- TiSnWO7 (space group P1): ML-r²SCAN average electron effective mass 1.5 mₑ
- amorphous In2O3-Nb2O5-SiO2 (molar ratio 43.2:26.3:30.5): ML-r2SCAN+rVV10 (remark: a learned potential made the glass) gravimetric density 5.3 g/cm^3